Calculated results with some random noise added

[approximate HSE06] 4H-CSi [#186], O_C-Ti_Si pair: binding energy of the complex (neutral defects, energy released on pairing) = 1.57 eV